Estimates for ideal, clean interfaces

ML-predicted r2SCAN+rVV10 predicts that P2/c MgWO4(010) on R-3m MgCN2(01-12) has a W_sep of 0.98 J/m2.
ML-predicted r2SCAN+rVV10 gives the Sb(0001) (R-3m)/NiB(111) (Cmcm) interface a W_sep of 1 J/m2.
ML-predicted r2SCAN+rVV10 predicts that the CdF2(110) (Fm-3m)/Gd3NbO7(100) (Cmcm) interface has a W_sep of 2.1 J/m2.
ML-predicted r2SCAN+rVV10 gives the SrTl(110) (Pm-3m)/RuP2(010) (Pnnm) interface (remark: this method failed a lab check: work of separation) a W_sep of 1.74 J/m2.
ML-predicted r2SCAN+rVV10 gives P63/mmc LaSeF(10-10) on I4/mcm CsN3(100) a W_sep of 0.42 J/m2.
ML-predicted r2SCAN+rVV10 gives the PbZrO3(100) (Pbam)/CsPbCl3(110) (Pm-3m) interface a W_sep of 0.39 J/m2.
ML-predicted r2SCAN+rVV10 gives P6222 NbGe2(0001) on Fd-3m Si(111) (remark: this method failed a lab check: work of separation) a W_sep of 2.67 J/m2.
ML-predicted r2SCAN+rVV10 predicts that the Co2B(110) (I4/mcm)/Pt(100) (Fm-3m) interface has a W_sep of 4.73 J/m2.
ML-predicted r2SCAN+rVV10 gives the Na2Se(110) (Fm-3m)/CaSnO3(001) (Pnma) interface a W_sep of 0.89 J/m2.
ML-predicted r2SCAN+rVV10 predicts that P63/mmc BN(0001) on P63/mmc MgMoN2(0001) has a W_sep of 0.63 J/m2.
ML-predicted r2SCAN+rVV10 predicts that the PtAl(100) (P213)/HfO2(001) (Pbca) interface (remark: this method failed a lab check: work of separation) has a W_sep of 1.65 J/m2.
ML-predicted r2SCAN+rVV10 predicts that Pm-3n Mo3Ga(110) on Pm-3m YZn(100) has a W_sep of 3.84 J/m2.
ML-predicted r2SCAN+rVV10 gives the Th(110) (Fm-3m)/Ti5Se4(100) (I4/m) interface a W_sep of 1.94 J/m2.
ML-predicted r2SCAN+rVV10 predicts that the HfGe2(021) (Cmcm)/CaZrO3(100) (Pnma) interface (remark: this method failed a lab check: work of separation) has a W_sep of 0.83 J/m2.
ML-predicted r2SCAN+rVV10 gives the TiN(100) (Fm-3m)/Mo3B2(201) (P4/mbm) interface a W_sep of 2.33 J/m2.
ML-predicted r2SCAN+rVV10 gives the CoF2(100) (P42/mnm)/LuVO4(110) (I41/amd) interface a W_sep of 1.17 J/m2.